Machine-learning estimates, not calculations

formula	symmetry	case	method	result
zircon-type HfSiO4	-	carbon-molybdenum pair (C_i–Mo_Si)	ML-estimated HSE06	binding energy of the complex for Mo_Si× + C_i× → (Mo_Si–C_i)× (positive = bound) 1.76 eV
4H-SiC	P6_3mc	copper-chlorine pair (Cu_i–Cl_C)	ML-predicted HSE06	binding energy of the complex for Cl_C× + Cu_i× → (Cl_C–Cu_i)× (positive = bound) 1.69 eV
zircon (ZrSiO4)	-	manganese-copper pair (Mn_Zr–Cu_Si)	ML-predicted HSE06	binding energy of the complex for neutral defects (positive = bound) 0.82 eV
zinc-blende InP	F-43m	Ca on In's site next to W on In's site	ML-HSE06	binding energy of the complex for Ca_In′ + W_In•• → (Ca_In–W_In)• (positive = bound) 0.66 eV
monoclinic HfO2	P2_1/c	niobium-sodium pair (Nb_Hf–Na_Hf)	estimated HSE06	binding energy of the complex for neutral defects (positive = bound) 3.31 eV
c-Si	-	carbon-palladium pair (C_i–Pd_Si)	estimated HSE06	binding energy of the complex for Pd_Si• + C_i× → (Pd_Si–C_i)• (positive = bound) 1.42 eV
monoclinic Ga2O3	-	potassium-vacancy pair (K_i–Va_Ga)	ML-estimated HSE06	binding energy of the complex for Va_Ga′′′ + K_i• → (Va_Ga–K_i)′′ (positive = bound) 2.67 eV
tetragonal SrTiO3	I4/mcm	Ta on Sr's site next to interstitial Cr	estimated HSE06	binding energy of the complex for Ta_Sr••• + Cr_i•• → (Ta_Sr–Cr_i)••••• (positive = bound) 0.24 eV
wurtzite BeO	P63mc	I on O's site next to Zn on Be's site	surrogate HSE06	binding energy of the complex for neutral defects (positive = bound) 1.41 eV
MgO	Fm-3m	magnesium-antimony pair (Mg_i–Sb_Mg)	surrogate HSE06	binding energy of the complex for Sb_Mg••• + Mg_i•• → (Sb_Mg–Mg_i)••••• (positive = bound) -2.38 eV
fluorite CaF2	-	gallium-beryllium pair (Ga_F–Be_Ca)	surrogate HSE06	binding energy of the complex for Be_Ca• + Ga_F•••• → (Be_Ca–Ga_F)••••• (positive = bound) 1.15 eV
ordered Hf0.5Zr0.5O2	Pc	beryllium-lithium pair (Be_i–Li_Hf), ordered mixed crystal	surrogate HSE06	binding energy of the complex for Li_Hf′′′ + Be_i•• → (Li_Hf–Be_i)′ (positive = bound) 2.4 eV